orthorhombic TbClS (space group Pnma), for T = 300 K | ML-r²SCAN | 50% thermal conductivity accumulation frequency: 47.9 cm⁻¹